Estimates, from a fitted model

Columns: ML-estimated average atomic volume [Å³/atom]; ML-estimated Youngs modulus [GPa]; ML-estimated Vickers hardness H_V [HV]
FeSb | 17.70 144 485
Cs<sub>5</sub>V<sub>5</sub>NiH<sub>6</sub>S<sub>13</sub> | 22.7 30.8 247
SmNiH<sub>3</sub>SO<sub>7</sub> [No. 19] | 10.19 88 390
SrSb<sub>2</sub>Eu<sub>2</sub>O<sub>9</sub> | 13.47 176 979
H<sub>5</sub>W<sub>5</sub>BrNCl | 13.14 83 507
Sn<sub>7</sub>Ga<sub>2</sub>O<sub>15</sub> | 12.70 148 891
Ge2H6S5F4 | 15.58 18.9 138
Li<sub>2</sub>Cu<sub>3</sub>Mo<sub>3</sub>O<sub>9</sub>F<sub>8</sub> | 12.54 70 351
GeFe<sub>4</sub>O<sub>4</sub> | 11.20 146 743
ErAlCo | 17.71 116 589
Pb<sub>0.97</sub>Sn<sub>0.03</sub>Pd | 20.8 75 225
NiEuSH<sub>3</sub>O<sub>7</sub> | 10.24 84 464
SrCs2P4O12 | 17.00 47.2 343
FeC<sub>6</sub>SBr<sub>2</sub>O<sub>3</sub> | 19.55 16.0 284
Li<sub>2</sub>SiCuO<sub>4</sub> | 10.06 132 693
In<sub>6</sub>Co<sub>3</sub>H<sub>24</sub>Se<sub>4</sub>N<sub>6</sub> | 12.52 33.9 180
BaGaH<sub>5</sub> | 13.73 39.1 231
NiAg2TeO5 | 12.39 89 419
LaB | 20.8 100 491
Rb1.95TeH0.48N0.05Cl6 | 28.8 17.7 78
Zr<sub>10</sub>AlSb<sub>4</sub>Si | 21.3 162 781
PH<sub>12</sub>N<sub>6</sub>Se<sub>2</sub>Cl<sub>3</sub> | 12.00 15.5 50
Rb3HoV2O8 | 17.51 64 313
H<sub>5</sub>IO<sub>2</sub>Ti<sub>7</sub> [No. 4] | 11.33 157 704